Properties predicted by machine learning for materials that may not exist.

| Compound | Symmetry | Theory | Index of refraction n for 589 nm light |
|---|---|---|---|
| K2NaPaS4 | P2/m | ML-r²SCAN+rVV10 shifted to the HSE06 gap | 2.25 |
| Y$_{2}$Ge$_{2}$O$_{7}$ | Amm2 | ML-r²SCAN shifted to the HSE06 gap | 1.83 |
| Ti(CrO4)2 | R3 | ML-r²SCAN shifted to the HSE06 gap | 2.45 |
| TlAu$_{2}$TaS$_{4}$ | Ama2 | ML-r²SCAN shifted to the HSE06 gap | 2.83 |
| C$_{18}$H$_{12}$N$_{2}$O$_{4}$Mg | P$\bar{1}$ | ML-r²SCAN+rVV10 shifted to the HSE06 gap | 1.89 |
| K3NdSi2O7 | P63/mcm | ML-r²SCAN shifted to the HSE06 gap | 1.62 |
| CuNi(SO$_{3}$)$_{2}$ | P2$_{1}$/c | ML-r²SCAN shifted to the HSE06 gap | 1.97 |
| Sr3Ga3N5 | R-3m | ML-r²SCAN shifted to the HSE06 gap | 2.41 |
| Si$_{4}$H$_{3}$N$_{3}$ | Pm | ML-r²SCAN+rVV10 shifted to the HSE06 gap | 2.10 |
| Mg$_{7}$Zn$_{16}$SnS$_{24}$ | R3m | ML-r²SCAN+rVV10 shifted to the HSE06 gap | 2.39 |
| ScPSe$_{3}$ | P$\bar{1}$ | ML-r²SCAN shifted to the HSE06 gap + spin-orbit coupling | 3.18 |
| As$_{3}$PH$_{16}$C$_{8}$Se$_{2}$O$_{4}$ | P$\bar{1}$ | ML-r²SCAN+rVV10 shifted to the HSE06 gap | 1.97 |
| NaUO$_{2}$(VO$_{4}$) | R3 | ML-r²SCAN shifted to the HSE06 gap | 2.02 |
| Ge$_{5}$H$_{9}$N$_{2}$O$_{8}$Ho | C222$_{1}$ | ML-r²SCAN+rVV10 shifted to the HSE06 gap | 1.78 |
| AgAl5Te4S4 | P-42m | ML-r²SCAN shifted to the HSE06 gap | 2.62 |
| Mg$_{7}$FeSi$_{4}$O$_{16}$ | P$\bar{1}$ | ML-r²SCAN+U shifted to the HSE06 gap | 1.69 |
| Cs$_{3}$(SO$_{4}$)F | I4/mcm | ML-r²SCAN shifted to the HSE06 gap | 1.60 |
| ZnBe3Se4 | R3m | ML-r²SCAN shifted to the HSE06 gap | 2.45 |
| Sr$_{2}$P$_{2}$Se$_{6}$ | P2$_{1}$/c | ML-r²SCAN shifted to the HSE06 gap | 2.61 |
| CaTe$_{3}$S$_{6}$ | Cmc2$_{1}$ | ML-r²SCAN+rVV10 shifted to the HSE06 gap | 4.30 |
| Gd$_{2}$OS$_{2}$ | P4/nmm | ML-r²SCAN shifted to the HSE06 gap + spin-orbit coupling | 2.73 |
| C$_{6}$H$_{8}$Zn$_{2}$F$_{6}$N$_{4}$ | C2/c | ML-r²SCAN+rVV10 shifted to the HSE06 gap | 1.62 |
| La$_{5}$CoFe$_{4}$O$_{15}$ | Cmcm | ML-r²SCAN+U shifted to the HSE06 gap | 2.34 |
| KYW$_{2}$O$_{8}$ | P$\bar{3}$m1 | ML-r²SCAN shifted to the HSE06 gap | 1.76 |
| Sn(PO$_{4}$)F | Pca2$_{1}$ | ML-r²SCAN shifted to the HSE06 gap | 1.63 |
| InVW2O8 | P-3m1 | ML-r²SCAN+U shifted to the HSE06 gap | 2.01 |
| Cs$_{2}$KLuP$_{2}$ | P$\bar{1}$ | ML-r²SCAN+rVV10 shifted to the HSE06 gap | 2.72 |
| RbLi₂CrF₆ | P2₁ | ML-r²SCAN+U shifted to the HSE06 gap | 1.45 |
| MnS$_{2}$ | P4/mmm | ML-r²SCAN shifted to the HSE06 gap | 4.39 |
| In5TiNbWO15 | C2 | ML-r²SCAN shifted to the HSE06 gap | 2.25 |
| ZnIn2SnO6 | Fm-3m | ML-r²SCAN+U shifted to the HSE06 gap | 2.08 |
| Rb$_{2}$NaCoSb$_{2}$ | Ibam | ML-r²SCAN shifted to the HSE06 gap + spin-orbit coupling | 2.89 |